Surrogate-model predictions for known or invented materials (not simulated directly).

ML-r2SCAN run on bcc W, dilute solid solution of phosphorus finished: E_sol relative to the pure solute element = 1.39 eV
ML-r2SCAN+rVV10 run on MoB2 (01−12) covered by Ag (111) (remark: this method failed a lab check) finished: W_sep = 2.41 J m-2
an ML model of the study of adsorption in HSE06 (starting from r2SCAN's structures) run on CaSiAsP [Cc, no. 9], (001) surface plane finished: energy of nitrogen adsorption with the Heyd–Scuseria–Ernzerhof (HSE06) functional = 0.22 eV
ML-r2SCAN+rVV10 with HSE06 band edges run on Fm-3m Cu(111) on P3121 BaZnO2(10-10) (remark: this method failed a lab check) finished: n-SBH = 1.73 eV
ML-r2SCAN run on Pd5La12Se [Immm, no. 71] finished: formation energy = -0.69 eV per atom
ML-r2SCAN+U run on TiUNaO5 [C2/c, no. 15] finished: formation energy = -3.19 eV per atom
ML-r2SCAN run on CaZnSi2O6 [C2/c] finished: estimated bandgap = 4.98 eV
ML-r2SCAN with HSE06 band edges run on RuGa on Ge(111) (remark: this method failed a lab check) finished: n-SBH = 0.68 eV
an ML model of a dielectric-dependent hybrid with spin–orbit coupling run on β-Al0.5In0.5GaO3–β-AlGaO3 heterointerface, coherently strained to (001)-oriented β-AlGaO3 (remark: this method failed a lab check) finished: CBM of β-AlGaO3 relative to β-Al0.5In0.5GaO3 = 1.12 eV
ML-r2SCAN+rVV10 run on melt-quenched amorphous Ge16Si20Te64 (remark: a learned potential made the glass) finished: tensile modulus = 19.2 GPa
ML-r2SCAN+U run on ScVNbO6 [C2/c], at 300 K finished: lattice thermal conductivity κ_l in the absence of isotopic disorder = 4.5 W/mK
ML-r2SCAN run on HfTiCu2Ge4 [P4mm] finished: shear modulus = 78 GPa
ML-r2SCAN+rVV10 with HSE06 band edges run on P42/nmc ZrO2(100) on P3121 Te(10-10) finished: VBM of ZrO2 relative to Te = -2.64 eV
ML-r2SCAN run on crystalline AuMo on amorphous ZrO2 with 7 O/nm² between them (remark: a learned potential made the glass; this method failed a lab check) finished: effective work function = 5.08 eV
ML-r2SCAN run on MoNi4 [Cm], neutral Mo vacancy, Mo-rich finished: formation energy E_f = 2.26 eV
ML-r2SCAN run on Fe2ScGe2 [I4/mmm, no. 139], neutral Sc vacancy defect (Vac_{Sc}), Sc-rich finished: formation energy E_f = 3.50 eV